ML-r2SCAN predicts that TaRhAl2 (P4/mmm) has an energy of formation of -0.71 eV/atom. ML-r2SCAN predicts that Y6W3Ni7Hf2 (C2/m) has an energy of formation of -0.22 eV/atom. ML-r2SCAN with HSE06 band edges gives PtBi2 on GaN(000-1) (remark: this method failed a lab check) an electron barrier of 1.95 eV. ML-HSE06 gives Pr2Ge2O7 (Fd-3m) an energy of formation of -2.51 eV/atom.